Machine-learning estimates, not calculations

ML-predicted r²SCAN+rVV10 predicts that hexagonal WSe2(0001) on tetragonal AgInSe2(110) has a work of separation W_sep of 0.24 J m-2.
ML-predicted r²SCAN+rVV10 predicts that TiSi2(111) [Fddd] on cubic Ca(111) has a work of separation W_sep of 2.01 J m-2.
ML-predicted r²SCAN+rVV10 gives fcc Pt(100) on rutile IrO2(101) a work of separation W_sep of 2.71 J m-2.
ML-predicted r²SCAN+rVV10 predicts that rhombohedral Al4C3(0001) on δ-ZnCl2(110) has a work of separation W_sep of 0.48 J m-2.
ML-predicted r²SCAN+rVV10 gives MAX-phase Ti2AlN(10-10) on zircon-type HfSiO4(110) (remark: this method failed a lab check: work of separation) a work of separation W_sep of 1.06 J m-2.
ML-predicted r²SCAN+rVV10 gives Pm-3m CsPbCl3(110) on P31c Si3N4(10-10) a work of separation W_sep of 1.31 J m-2.
ML-predicted r²SCAN+rVV10 gives β-In2S3(001) on tetragonal Cu2WS4(001) a work of separation W_sep of 0.34 J m-2.
ML-predicted r²SCAN+rVV10 gives cubic LaMg2(110) on monoclinic BaBiO3(111) (remark: this method failed a lab check: work of separation) a work of separation W_sep of 3.82 J m-2.
ML-predicted r²SCAN+rVV10 gives cubic InSb(100) on tetragonal InGaSb2(100) [zincblende (110)] a work of separation W_sep of 0.94 J m-2.
ML-predicted r²SCAN+rVV10 predicts that L12 NbIr3(110) on rhombohedral LaCuO3(01-12) has a work of separation W_sep of 4.75 J m-2.
ML-predicted r²SCAN+rVV10 gives P4/mcc TaTe4(100) on I4/mmm In(110) a work of separation W_sep of 0.67 J m-2.
ML-predicted r²SCAN+rVV10 gives monoclinic ZrSe3(001) on rhombohedral LiTaO3(11-20) a work of separation W_sep of 0.33 J m-2.